Neural-network predictions (not calculations):

film of P-3m1 La2O2Se(0001) on P6_3/mmc BN(0001) | ML-r²SCAN+rVV10 (remark: this method failed a lab check) | interface separation energy 0.4 J/m2
film of I4_122 CdAs2(100) on P-31m InSiTe3(0001) | ML-r²SCAN+rVV10 (remark: this method failed a lab check) | interface separation energy 0.3 J/m2
I-42d CdGeAs2(110) on F-43m GaAs(110) | ML-r²SCAN+rVV10 (remark: this method failed a lab check) | interface separation energy 1.5 J/m2
film of I4_1/amd Sn(100) on Fm-3m Au(111) | ML-r²SCAN+rVV10 (remark: this method failed a lab check) | interface separation energy 1.6 J/m2
film of R-3m NaErS2(0001) on P6_3/mmc Hf(0001) | ML-r²SCAN+rVV10 (remark: this method failed a lab check) | interface separation energy 0.5 J/m2
Pm-3m PbTiO3(100) on I-42m NiSi3P4(100) | ML-r²SCAN+rVV10 (remark: this method failed a lab check) | interface separation energy 0.8 J/m2
Fm-3m CoSi2(110) on R-3m RbErS2(0001) | ML-r²SCAN+rVV10 (remark: this method failed a lab check) | interface separation energy 0.4 J/m2
film of P4_12_12 TeO2(100) on I4/mmm Ca2ZnN2(001) | ML-r²SCAN+rVV10 (remark: this method failed a lab check) | interface separation energy 1.4 J/m2